Learned estimates of DFT results for possibly hypothetical materials (not calculations)

ML-HSE06 run on ordered Ba2AsI0.5Cl0.5 [P2/m], Cl self-interstitial (remark: further charges may be stable) finished: trap level Et − Ev (0/-1) = 0.57 eV